Estimated by a model fitted to DFT

Os(0001)/Al-terminated Nb2AlC(0001) (211 MAX type) was studied in estimated r²SCAN+rVV10 (remark: this method has passed no lab check, and failed one on pairs that react), where its work of interfacial separation per unit area equals 4.75 J/m^2.
Fd-3m HfMo2(111) on P6222 NbSi2(0001) was studied in estimated r²SCAN+rVV10, where its interface separation energy equals 5.08 J/m^2.
Within estimated r²SCAN+rVV10, HfGe2(010) on an As2O5(100) substrate (remark: this method failed a lab check: work of separation) is found to have an interface separation energy of 3.33 J/m^2.
Fm-3m KI(100) on P42/mcm AgTaF6(001) was studied in estimated r²SCAN+rVV10, where its interface separation energy equals 0.54 J/m^2.
Within estimated r²SCAN+rVV10, LuPd(111) on a Mo2N(001) substrate is found to have an interface separation energy of 2.98 J/m^2.
Within estimated r²SCAN+rVV10, YH2(111) on a Cu2SnTe3(101) substrate is found to have an interface separation energy of 1.16 J/m^2.
tetragonal MoO2(001) on a PdHg(110) substrate was studied in estimated r²SCAN+rVV10, where its interface separation energy equals 1.18 J/m^2.
LaRh2(100) on a Ni3N(0001) substrate was studied in estimated r²SCAN+rVV10, where its interface separation energy equals 3.37 J/m^2.
BaF2(111) on a Ba5Nb4O15(0001) substrate was studied in estimated r²SCAN+rVV10, where its interface separation energy equals 0.43 J/m^2.
Within estimated r²SCAN+rVV10, P63/mmc Be(10-11) on Pm-3m YPd3(110) is found to have an interface separation energy of 3.8 J/m^2.
Within estimated r²SCAN+rVV10, Cd(10-10) on a LaAsTe(001) substrate (remark: this method failed a lab check: work of separation) is found to have an interface separation energy of 0.83 J/m^2.
Within estimated r²SCAN+rVV10, YF3(010) on a MgSe2(110) substrate is found to have an interface separation energy of 0.65 J/m^2.